1. Zr(0001) on C(110) (diamond structure): ML-r²SCAN+rVV10 with HSE06 band edges Φ$_{Bn}$ 4.17 eV
2. Mo(110) on top of ZnAl$_{2}$O$_{4}$(001) (spinel type): ML-r²SCAN+rVV10 with HSE06 band edges Φ$_{Bn}$ 2.20 eV
3. In(101) on top of Bi$_{2}$O$_{3}$(010) (bismite type): ML-r²SCAN+rVV10 with HSE06 band edges Φ$_{Bn}$ 0.99 eV
4. TiAl(101) on top of LaGaO$_{3}$(120) (orthorhombic perovskite type): ML-r²SCAN+rVV10 with HSE06 band edges Φ$_{Bn}$ 1.69 eV
5. Sn(100) on top of LiGaO$_{2}$(100) (β-NaFeO2 type): ML-r²SCAN+rVV10 with HSE06 band edges Φ$_{Bn}$ 1.62 eV
6. Os(0001) on top of SiC(10−10) (4H structure): ML-r²SCAN+rVV10 with HSE06 band edges Φ$_{Bn}$ 1.83 eV
7. Cu3Au(111) on YF3(001) (β-YF3 structure): ML-r²SCAN+rVV10 with HSE06 band edges Φ$_{Bn}$ 4.62 eV
8. Ta(110) on top of NaF(001) (rock salt type): ML-r²SCAN+rVV10 with HSE06 band edges Φ$_{Bn}$ 2.31 eV